Machine-learning estimates, not calculations

Q: What does estimated DFT-HSE06 give for the Zr–Mn complex (Zr_Hf–Mn_i) in polar orthorhombic HfO2 (Pca21)?
A: The binding energy (positive if they attract) (Zr_Hf(-1) + Mn_i(-2) → Zr_Hf–Mn_i(-3)) is 0.27 eV.

Task: estimate the ML-estimated DFT-HSE06 result for As on O's site next to Mg on Ti's site in rutile TiO2 (P42/mnm).
Answer: binding energy (positive if they attract) (Fermi level at mid-gap) 1.09 eV

Q: What does ML-DFT-HSE06 give for the Re–Ni complex (Re_Al–Ni_i) in θ-Al2O3?
A: The binding energy (positive if they attract) (Fermi level at mid-gap) is 0.2 eV.

Task: estimate the surrogate DFT-HSE06 result for the As–Zn complex (As_Ga–Zn_Ga) in hexagonal GaN.
Answer: binding energy (positive if they attract) (Fermi level at the valence band's top) 0.72 eV

Task: estimate the ML-estimated DFT-HSE06 result for Zn on Si's site next to interstitial Cl in diamond cubic Si (Fd-3m).
Answer: binding energy (positive if they attract) (Zn_Si(-1) + Cl_i(+1) → Zn_Si–Cl_i(0)) 1.36 eV

Task: estimate the ML-predicted DFT-HSE06 result for the N–Zn complex (N_O–Zn_Ge) in rutile GeO2 (P42/mnm).
Answer: binding energy (positive if they attract) (N_O(-1) + Zn_Ge(-2) → N_O–Zn_Ge(-3)) -1.23 eV

Q: What does estimated DFT-HSE06 give for Be on Si's site next to In on Si's site in 4H-SiC (P63mc)?
A: The binding energy (positive if they attract) (Be_Si(-2) + In_Si(-1) → Be_Si–In_Si(-3)) is -0.84 eV.

Task: estimate the ML-DFT-HSE06 result for the Co–Li complex (Co_i–Li_i) in diamond-cubic Ge (Fd-3m).
Answer: binding energy (positive if they attract) (Fermi level at the valence band's top) -0.18 eV

Task: estimate the ML-estimated DFT-HSE06 result for Ca on Al's site next to La on Al's site in wurtzite AlN (P63mc).
Answer: binding energy (positive if they attract) (between neutral defects) 0.2 eV